# Machine-learning estimates for materials that may not exist (not first-principles results)

According to ML-DFT (r2SCAN), MgCo$_2$Cu intermetallic (C2/m, monoclinic) has a plasma frequency ω$_p$ of 5.55 eV.
According to ML-DFT (r2SCAN), Ba7Ca8LaAl8 (P-3) has a plasma frequency ω$_p$ of 1.42 eV.
According to ML-DFT (r2SCAN), IrGa$_2$Al intermetallic (Cmcm, orthorhombic) has a plasma frequency ω$_p$ of 4.43 eV.
According to ML-DFT (r2SCAN), ScPt$_2$Au intermetallic (I4/mmm, tetragonal) has a plasma frequency ω$_p$ of 5.00 eV.
According to ML-DFT (r2SCAN), Er$_5$Ge$_5$B$_6$O$_4$ (Pnma, orthorhombic) has a plasma frequency ω$_p$ of 2.13 eV.
According to ML-r2SCAN+rVV10, from the Fermi surface, Ca$_2$Ga$_8$Ni$_3$Ru$_4$ intermetallic (P4/nmm, tetragonal) has a directionally averaged Drude plasma energy of 3.06 eV.
At the ML-r2SCAN+rVV10, from the Fermi surface level, Ta$_6$MnCoC$_3$S$_6$ (P$\bar{3}$m1, trigonal) shows a directionally averaged Drude plasma energy of 2.80 eV.
According to ML-DFT (r2SCAN), LaY2ScP4 (P2/m) has a plasma frequency ω$_p$ of 1.40 eV.
At the ML-DFT (r2SCAN) level, strontium holmium bismuth phosphide (Sr$_2$HoBi$_3$P) (Fm$\bar{3}$m, cubic) shows a plasma frequency ω$_p$ of 3.35 eV.
At the ML-DFT (r2SCAN) level, La2In (Pnma) shows a plasma frequency ω$_p$ of 2.06 eV.
At the ML-DFT (r2SCAN) level, Mg2TiRh4Ge (P4/mmm) shows a plasma frequency ω$_p$ of 3.37 eV.
According to ML-DFT (r2SCAN), BaTi3AlC9 (Cmcm) has a plasma frequency ω$_p$ of 2.83 eV.
According to ML-r2SCAN+rVV10, neodymium scandium oxide (Nd$_2$Sc$_4$O$_3$) (Pma2, orthorhombic) has a plasma frequency ω$_p$ of 2.08 eV.
At the ML-DFT (r2SCAN) level, Y$_3$ScC$_2$Te$_2$ (P3m1, trigonal) shows a plasma frequency ω$_p$ of 1.67 eV.
At the ML-DFT (r2SCAN) level, Li3Cr3B4 (Amm2) shows a plasma frequency ω$_p$ of 2.17 eV.
At the ML-DFT (r2SCAN) level, Hf$_6$ZrTi$_2$Bi$_4$Pt$_3$ (P4mm, tetragonal) shows a plasma frequency ω$_p$ of 3.02 eV.
According to ML-DFT (r2SCAN), Ni2MoMn (Fm-3m) has a plasma frequency ω$_p$ of 3.69 eV.
At the ML-DFT (r2SCAN) level, La$_6$Y$_6$Sc$_9$In$_{14}$Ga (Immm, orthorhombic) shows a plasma frequency ω$_p$ of 1.45 eV.
At the ML-DFT (r2SCAN) level, ordered MnAs$_{0.5}$P$_{0.5}$ (R3m, rhombohedral) shows a plasma frequency ω$_p$ of 3.41 eV.
According to ML-DFT (r2SCAN), gadolinium ruthenium antimonide (GdRu$_2$Sb) (Fm$\bar{3}$m, cubic) has a plasma frequency ω$_p$ of 1.28 eV.
At the ML-DFT (r2SCAN) level, zirconium chromium silicide (Zr$_6$CrSi$_2$) (P$\bar{6}$2m, hexagonal) shows a plasma frequency ω$_p$ of 2.13 eV.
According to ML-DFT (r2SCAN), Ti$_2$Ir$_9$Zn intermetallic (P4/mmm, tetragonal) has a plasma frequency ω$_p$ of 4.81 eV.
According to ML-DFT (r2SCAN), Sr2IrP10 (Pbam) has a plasma frequency ω$_p$ of 1.93 eV.
According to ML-DFT (r2SCAN), Y$_3$Mg$_2$Ru intermetallic (Cmmm, orthorhombic) has a plasma frequency ω$_p$ of 2.84 eV.
According to ML-r2SCAN+rVV10, copper ruthenium sulfide (Cu$_3$RuS$_4$) (I$\bar{4}$2m, tetragonal) has a plasma frequency ω$_p$ of 2.32 eV.
According to ML-DFT (r2SCAN), ZnTi4B3 (Fm-3m, No. 225) has a plasma frequency ω$_p$ of 2.98 eV.
According to ML-DFT (r2SCAN), Sr$_2$Ga$_3$Sn intermetallic (P6/mmm, hexagonal) has a plasma frequency ω$_p$ of 3.19 eV.
According to ML-DFT (r2SCAN), La2MnRh3As4 (P-4m2) has a plasma frequency ω$_p$ of 2.81 eV.
At the ML-DFT (r2SCAN) level, Hf2In8Ga10Fe11Co5 (P63mc) shows a plasma frequency ω$_p$ of 1.89 eV.
According to ML-DFT (r2SCAN), palladium beryllium phosphide (Pd$_5$Be$_4$P) (P4/mmm, tetragonal) has a plasma frequency ω$_p$ of 5.54 eV.
At the ML-DFT (r2SCAN) level, Ni4Pt5Al (P21/m) shows a plasma frequency ω$_p$ of 4.71 eV.
At the ML-DFT (r2SCAN) level, Ca24Mg5Zn24Ir9 (R3m) shows a plasma frequency ω$_p$ of 2.13 eV.